ML-DFT (r2SCAN) predicts that amorphous Si76Sr14Y10 oxynitride with 27% N (remark: a learned potential made the glass) has a predicted E_gap (incl. tail states) of 3.61 eV.
ML-DFT (r2SCAN) predicts that orthorhombic Gd2MgNi2 (013) [Immm, no. 71] has a vacuum work function of 3.26 eV.
ML-r2SCAN+rVV10 with HSE06 band edges predicts that Ru2Si(001) on top of GaSb(111)A (remark: this method failed a lab check) has an n-type barrier height of 0.49 eV.
ML-DFT (r2SCAN) predicts that orthorhombic O9Sr3V2Zn [Cmm2, no. 35] has an E_f of -2.84 eV atom⁻¹.